Sr2SiO4 in Pnma, (101) surface
functional: ML-r2SCAN
filled surface states above valence top: 0.390 eV

orthorhombic BaTi$_{2}$O$_{5}$(100) in Cmce, #64
functional: ML-r2SCAN
filled surface states above valence top: 0.292 eV

orthorhombic Pa$_{4}$Te$_{4}$H$_{4}$Se$_{3}$S(100) in Fmm2, #42
functional: ML-r²SCAN+rVV10
filled surface states above valence top: 0.159 eV

triclinic MgFe$_{2}$(P$_{2}$O$_{7}$)$_{2}$(101) in P$\bar{1}$, #2
functional: ML-r²SCAN+U
filled surface states above valence top: 0.87 eV

rhombohedral ScBO$_{3}$(10$\bar{1}$4) in R$\bar{3}$c, #167
functional: ML-r2SCAN
filled surface states above valence top: 0.516 eV

orthorhombic BaSi$_{2}$O$_{5}$(112) in Cmce, #64
functional: ML-r2SCAN
filled surface states above valence top: 0.415 eV

monoclinic Sr$_{2}$CrTaO$_{6}$(010) in P2$_{1}$/c, #14
functional: ML-r²SCAN+U
filled surface states above valence top: 0.543 eV

monoclinic B$_{7}$AsP$_{6}$(001) in C2, #5
functional: ML-r²SCAN+rVV10
filled surface states above valence top: 0.266 eV

orthorhombic InRuO$_{4}$(112) in Cmcm, #63
functional: ML-r²SCAN+U
filled surface states above valence top: 0.277 eV

tetragonal Sr$_{3}$Ta$_{4}$Sb$_{2}$C$_{2}$O$_{20}$(001) in I4/mmm, #139
functional: ML-r2SCAN
filled surface states above valence top: 0.148 eV

rhombohedral NiNb$_{2}$O$_{3}$(VO$_{4}$)$_{2}$(01$\bar{1}$14) in R$\bar{3}$c, #167
functional: ML-r2SCAN
filled surface states above valence top: 0.62 eV

hexagonal LiAlO$_{2}$(10$\bar{1}$0) in P6$_{3}$/mmc, #194
functional: ML-r2SCAN
filled surface states above valence top: 0.482 eV

monoclinic ordered LiSn$_{0.5}$Si$_{0.5}$S$_{2}$(33$\bar{1}$) in Cc, #9
functional: ML-r2SCAN
filled surface states above valence top: 0.265 eV

triclinic Ba$_{2}$MgGa$_{2}$Si$_{3}$O$_{12}$(100) in P$\bar{1}$, #2
functional: ML-r2SCAN
filled surface states above valence top: 0.75 eV

monoclinic ZnV$_{5}$(PO$_{4}$)$_{4}$(001) in C2/m, #12
functional: ML-r²SCAN+U
filled surface states above valence top: 0.187 eV

orthorhombic CaScO(LuO$_{3}$) in Pnma, #62, (110) surface
functional: ML-r2SCAN
filled surface states above valence top: 0.228 eV